Q: What does ML-DFT (r2SCAN) give for La4Po5Th (I4/m, no. 87)?
A: The R at λ = 650 nm is 26.2 %.

Q: What does ML-DFT (r2SCAN) give for O4Pb2Pd (P-4n2, no. 118)?
A: The strongest IR peak position is 491 1/cm.

Q: What does ML-DFT (r2SCAN) give for Mo3Sn2Ta3 (R-3, no. 148)?
A: The interband contribution to ε2 at 0.75 eV is 43.2.

Q: What does ML-DFT (r2SCAN) give for In5La5Rh2 (C2/m, no. 12)?
A: The interband contribution to ε2 at 1 eV is 34.2.

Q: What does ML-DFT (r2SCAN) give for H2NO3RbS (P2_1/c, no. 14)?
A: The F_vib including zero-point energy at 50 K is 145.5 meV/atom.

Q: What does ML-r²SCAN+rVV10 with HSE06 band edges give for an arsenic-on-sulfur substitution (AsS) in GeS2 (P4_2/nmc, no. 137) (optimal growth conditions for forming the defect) (remark: further charges may be stable)?
A: The formation energy at the VBM for charge state -1 is 2.65 eV.

Task: estimate the ML-r²SCAN+rVV10 result for the Ir3Ge7 (100) (Im-3m)/C (0001) (P6_3/mmc) interface.
Answer: shortest interatomic distance across the interface 3.18 Å

Task: estimate the ML-DFT-PBEsol result for In9La4Y8 (Cm, no. 8).
Answer: magnetization M 0.001 μB per atom